Estimates, from a fitted model

# ML-estimated resistivity [μΩ-cm]; ML-estimated enthalpy of formation ΔH_f [eV per atom]
Mn1.98Au0.02AlB2, 572 -0.42
B7FeHo3, 80 -0.66
CeCr2Sb2, 160 -0.52
LuSiNi2, 65 -0.73
ErNi2B2Ag, 34 -0.44
TbLa, 80 -0.05
LaNiGe3, 33 -0.66
CeCo2SiB2, 56 -0.63
Pnnm PdGe2, 35 -0.33
Pd3Al, 18 -0.67
Ca3Ru4Sn13, 170 -0.39
Zr9Mo4Pd, 80 -0.21
NdCo1.71As1.9P0.1, 100 -0.8
TePt3Se3, 42 -0.34
Rb2Ag3, 26 0.03
TiCuSiP, 44 -0.66